- tetragonal Mo2V2GdBa2Se12 (P42/mnm, tetragonal): ML-DFT-r2SCAN logarithmic derivative of the magnetic moment with respect to volume 0.1
- monoclinic CoCl2O6 (P21, monoclinic): ML-r2SCAN and HSE06 highest electromechanical coupling k² in the thickness-shear mode 1 %
- tetragonal MnCa2Si2O7Cl (P4bm, tetragonal): ML-r2SCAN+U shifted to the HSE06 gap estimated onset–gap separation (E_onset − E_gap) 0.11 eV
- Cs2TlIn2 (I4/mmm): ML-DFT-r2SCAN vibrational contribution to the free energy at 50 K 9 meV/atom
- monoclinic Ru2CaO5 (P21/c, monoclinic): ML-DFT-r2SCAN Js 0.00 T
- monoclinic IrPtBa2O6 (C2/m, monoclinic): ML-r2SCAN shifted to the HSE06 gap birefringence in the long-wavelength limit 0.8
- monoclinic CdRb2Ge2S6 (Cc, monoclinic): ML-DFT-r2SCAN ρ 3.3 g/cm^3
- orthorhombic Au7Rh6SnAg2 (Cmmm, orthorhombic): ML-DFT-r2SCAN elastic stiffness constant C44 58 GPa